Surrogate-model predictions

formula; theory; ideal work of separation (W_sep) [J/m²]
trigonal TiTe2(0001)/tetragonal FePd(001) interface; ML-predicted r2SCAN+rVV10; 1.89